The following values are all machine-learning estimates of the named functional's results, rather than calculations or measurements. Some random noise has been added.

Within the ML-predicted r²SCAN approximation, the interfacial segregation energy for germanium on the Si sublattice located at the Si(100)/ScP (relaxed from COD 2310238) boundary (remark: an idealized interface) takes the value about 0.19 eV.
The short answer is that the ML-predicted r2SCAN+rVV10 relaxed work of separation (cost per unit area of detaching the film, with the impurity on the more favourable face) for the interface between Bi(0001) and VC(001) containing 3.9 hydrogen atoms per square nanometre (remark: this method has passed no lab check, and failed one on pairs that react) is 0.3 J/m2.
Method: ML-predicted HSE06; property: pair binding energy for neutral defects (> 0 is attractive); structure: an Al_Si-Li_Si pair in zinc-blende SiGe (F4̄3m, no. 216, chemically ordered alloy); value: about 0.6 eV.
The ML-predicted r²SCAN functional places the interfacial dopant segregation energy for HfSn (relaxed from COD 2310242) on SiGe(110) with the S_Si substitutional defect at the interface (remark: an idealized interface) at about -3.1 eV.
The ML-predicted r²SCAN segregation energy (negative when the best interface site is more stable than a site inside the semiconductor) for the N_Si substitutional defect at the interface that Si(100) forms with Nb2Se (remark: an idealized interface) is -1.7 eV.
Method: ML-predicted r2SCAN+rVV10; property: relaxed separation energy per unit area; structure: an overlayer of TiN(001) on quartz-type SiO2(0001) with 0.29 ML of chlorine at the buried interface (remark: this method failed a lab check: a work of adhesion's change between two substrates); value: 0.36 J/m2.
If ML-predicted r²SCAN is used for substitutional sulfur on the Ge site at an interface site in the TaGe2/Ge(111) stack (remark: an idealized interface), the resulting segregation energy (final minus initial energy as the dopant leaves the semiconductor interior for the best interface site) is about -2.7 eV.
